formula; symmetry; system; method; remark; result
La6In2N; #225; -; ML-r2SCAN; -; B0 46.1 GPa
aluminum magnesium tin oxide glass (Al0.63Mg0.33Sn0.04O1.355); -; -; ML-r²SCAN+rVV10; a learned potential made the glass; volumetric mass density 3.28 g/cm^3
Fd-3m PrMg2(111) on Fm-3m Cu(100); -; -; ML-r²SCAN+rVV10; this method failed a lab check; interfacial work of separation 2.55 J m-2
P12H24Si4; #4; -; ML-r²SCAN+rVV10; -; predicted Eg 3.54 eV
Tb3TmV4W8O32; P-1; -; ML-r2SCAN; -; average electron effective mass 6.0 m_e
Pd(111) on Sb2O3(100) (valentinite structure); -; -; ML-r²SCAN+rVV10 with HSE06 band edges; -; Ec − EF at the interface 1.61 eV
B-Fe-Zr-Nb glass (18 at.% Fe, 14 at.% Zr and 11 at.% Nb, balance B); -; -; ML-r2SCAN; a learned potential made the glass; volumetric mass density 6.43 g/cm^3
LiHoO2; #227; -; ML-HSE06; 4f levels left out; predicted Eg 5.90 eV
amorphous Mg31Si24Ta24La21 oxide; -; -; an ML model of a learned potential; -; volumetric mass density 5.24 g/cm^3
NdSe2(100) grown on Mg3Sb2(10-11); -; -; ML-r²SCAN+rVV10 with HSE06 band edges; 4f levels left out; ΔEv (NdSe2 relative to Mg3Sb2) -0.82 eV
Sc3V4InO16; #81; In(i) center, in the growth environment that most promotes this defect; ML-r²SCAN with HSE06 band edges; further charges may be stable; midgap formation energy 1.71 eV
Zr4CaPt2; #166; -; ML-r2SCAN; -; formation energy -0.65 eV/atom
Sb2Se5; #12; (20-1) surface plane, from the bulk band edges; ML-r2SCAN; -; VBM depth below vacuum 5.16 eV
amorphous SiO2/HfO2 with an oxide layer of 50% In and 50% Dy; -; -; ML-r2SCAN; "a learned potential made the glass; this method failed a lab check; the HfO2 is largely crystalline"; shift in threshold voltage -0.248 V
Li2HPO4·2H2O; #14; -; ML-r2SCAN; -; predicted Eg 6.31 eV
LaRhO3; #36; -; ML-r2SCAN; without LO-TO splitting; highest Γ-point phonon frequency 612 cm⁻¹